Predictions of a model fitted to DFT for materials that may not exist:

According to ML-r²SCAN, the amorphous SiO2/HfO2 interface modified by an oxide layer of 50 at.% Ba and 50 at.% Ga on a cation basis (remark: a learned potential made the glass; this method failed a lab check; the HfO2 is largely crystalline) has a threshold shift of -0.747 V. At the ML-r2SCAN+U on a learned potential's paths level, vacancy-mediated magnesium self-diffusion in MgNi2Fe(PO4)3 (Imma, No. 74) (ion charge: 2, path: the easiest) shows a migration barrier of 1.13 eV. At the ML-HSE06 level, a MoO2(10-11) slab (P63/mmc, No. 194) (from the bulk band edges) shows an ionization potential of 5.64 eV. At the ML-r²SCAN level, Al3In3P2S6 (Pnma, No. 62) shows an electron effective mass of 0.39 m_e. At the ML-r2SCAN+rVV10 level, a-Al66H34 (ρ = 2.174 g/cm³) (remark: a learned potential made the glass) shows a Young's modulus of 94 GPa. According to ML-r²SCAN, amorphous Fe73Mo11Zr11Mg5 alloy (remark: a learned potential made the glass) has a formation energy of 0.17 eV/atom. At the ML-HSE06 level, a SnPbS3(110) slab (P21/c, No. 14) (from the bulk band edges) shows an ionization potential of 5.88 eV. According to ML-PBEsol, a Sc3Zn2Sn(110) slab (Cmmm, No. 65) has a surface energy of 1.37 J/m2. At the ML-r2SCAN+rVV10 level, amorphous Zr72La13Ti10Hf5 oxide (remark: a learned potential made the glass) shows a Young's modulus of 129 GPa. According to ML-r2SCAN with HSE06's shift, a-B0.51Al0.29P0.2O0.364N0.891 (remark: a learned potential made the glass; this method failed a lab check) has an estimated Tauc gap of 4.49 eV. At the ML-r²SCAN level, Ca3MoN4 (Pnma, No. 62) shows a shear modulus of 36.6 GPa. According to ML-r2SCAN+rVV10, amorphous 81TiO2·19Ga2O3 (remark: a learned potential made the glass) has a formation energy of -2.93 eV/atom.